CuMn4PaS8 in R3m, rhombohedral by ML-r2SCAN+rVV10 (remark: without LO-TO splitting) → highest zone-center phonon frequency 360 cm-1
Po2TeO5 in C2/c by ML-r²SCAN (remark: without LO-TO splitting) → highest zone-center phonon frequency 682 cm-1
Al2GaCoGe2O8 in C2/m by ML-r²SCAN (remark: without LO-TO splitting) → highest zone-center phonon frequency 804 cm-1
BaBi6O4(VO4)4 in P-1, triclinic by ML-HSE (remark: without LO-TO splitting) → highest zone-center phonon frequency 956 cm-1
(BF3)(PF3) in P21/m by ML-r2SCAN+rVV10 (remark: without LO-TO splitting) → highest zone-center phonon frequency 1233 cm-1
Hf3In in P6_3/mmc, hexagonal by ML-r²SCAN (remark: without LO-TO splitting) → highest zone-center phonon frequency 166 cm-1
Na6Lu2Te3As2O8 in I4/mmm by ML-r2SCAN+rVV10 (remark: without LO-TO splitting) → highest zone-center phonon frequency 845 cm-1
Gd2CaZrO6 in P2_1/c, monoclinic by ML-HSE (remark: without LO-TO splitting) → highest zone-center phonon frequency 683 cm-1
In7Te10 in R32, rhombohedral by ML-r²SCAN (remark: without LO-TO splitting) → highest zone-center phonon frequency 197 cm-1
ordered Cs0.75Rb2.25TeI0.25Cl0.75O4 in Pcc2, orthorhombic by ML-r²SCAN (remark: without LO-TO splitting) → highest zone-center phonon frequency 790 cm-1
SiPN3 in Cc by ML-r²SCAN (remark: without LO-TO splitting) → highest zone-center phonon frequency 1297 cm-1
Li3Eu(CO3)3 in Ama2, orthorhombic by ML-r²SCAN (remark: without LO-TO splitting) → highest zone-center phonon frequency 1574 cm-1
Sr3Hf2O7 in I4/mmm, tetragonal by ML-r2SCAN0 (remark: without LO-TO splitting) → highest zone-center phonon frequency 769 cm-1
sodium monouranate in I4/mmm, tetragonal by ML-r²SCAN (remark: without LO-TO splitting) → highest zone-center phonon frequency 725 cm-1
ordered Ba0.5Sr0.5Al2O4 in Imm2, orthorhombic by ML-r²SCAN (remark: without LO-TO splitting) → highest zone-center phonon frequency 907 cm-1
SnSc2CrO6 in P2_1/c, monoclinic by ML-r2SCAN+U (remark: without LO-TO splitting) → highest zone-center phonon frequency 678 cm-1